Calculated results with some random noise added

[approximate HSE06] Si, Au substitutional: ε(+/0) − E_v = 0.2 eV